Estimates for ideal, clean interfaces

## RuAl(110) on Ti-ended Ti2SnC(0001) (211 MAX structure)
estimated r2SCAN+rVV10 results
remark: this method has passed no lab check, and failed one on pairs that react
W_sep: 4.88 J m⁻²

## C2/m Al2O3(100) on F-43m YNiBi(100)
estimated r2SCAN+rVV10 results
W_sep: 0.69 J m⁻²